- BaCrFe2GeSbSe8 [I4/mmm]: ML-r²SCAN+rVV10 predicted direct-gap volume deformation potential aV 1.05 eV